Machine-learning estimates, not calculations

ML-estimated r2SCAN+rVV10 gives germanium (110) [Fd-3m] on KYS2 (0001) [R-3m] a work of separation of 0.25 J/m².
ML-estimated r2SCAN+rVV10 predicts that Pmmn RuB2(110) on Pnma PrScO3(100) (remark: this method failed a lab check: work of separation) has a work of separation of 2.04 J/m².
ML-estimated r2SCAN+rVV10 predicts that rubidium selenide (111) [Fm-3m] on disilicon dinitride oxide (010) [Cmc2_1] has a work of separation of 0.86 J/m².
ML-estimated r2SCAN+rVV10 predicts that Fddd TiSi2(010) on Fm-3m SrCl2(111) (remark: this method failed a lab check: work of separation) has a work of separation of 0.77 J/m².
ML-estimated r2SCAN+rVV10 predicts that tantalum diarsenide (20-1) [C2/m] on germanium (110) [Fd-3m] (remark: this method failed a lab check: work of separation) has a work of separation of 1.57 J/m².
ML-estimated r2SCAN+rVV10 predicts that trinickel silicide (100) [Pm-3m] on NbGa3 (101) [I4/mmm] has a work of separation of 4.15 J/m².
ML-estimated r2SCAN+rVV10 predicts that P4/mmm NbRu(110) on P42/nmc HgI2(001) (remark: this method failed a lab check: work of separation) has a work of separation of 1.71 J/m².
ML-estimated r2SCAN+rVV10 gives Pm-3m TaIr3(100) on Fm-3m MgS(100) (remark: this method failed a lab check: work of separation) a work of separation of 1.73 J/m².